ML estimates for materials that may not exist.

Crystal & Symmetry & System & Functional & Remark & Result \\
\hline
cubic Hf & Fm-3m, cubic & antimony dissolved at low concentration & ML-r2SCAN & - & heat of solution from its element -0.88 eV \\
monoclinic Ba3AsP & C2/c, monoclinic & - & ML-r²SCAN+rVV10 & - & mean electron effective mass 0.42 electron masses \\
AlAs0.5625Sb0.4375/AlAs0.875Sb0.125 on Cd0.125Mg0.875Se(110) & - & - & ML-HSE06+SOC & this method failed a lab check & electron barrier from the first layer into the second -0.19 eV \\
amorphous As0.43Se0.28Ge0.22S0.07 & - & - & ML-r²SCAN+D3 & a learned potential made the glass & formation energy -0.03 eV/atom \\
Mg2CdTe3 & Cc & Te on Cd's site & ML-HSE06 & further charges may be stable & transition level above valence band (+1/0) 0.75 eV \\
Pnma TiB(001) on R-3c AlF3(01-12) & - & - & ML-r²SCAN+rVV10 with HSE06 band edges & this method failed a lab check & electron barrier 2.84 eV \\
4H-SiC–amorphous Y0.8Pr0.2O1.5 interface & - & - & ML-r²SCAN with hybrid band edges & a learned potential made the glass; this method failed a lab check; 4f levels left out & electron barrier -0.15 eV \\
Pb(001) coating on La2SiO5(−101) & - & - & ML-r²SCAN+rVV10 with HSE06 band edges & - & electron barrier 2.84 eV \\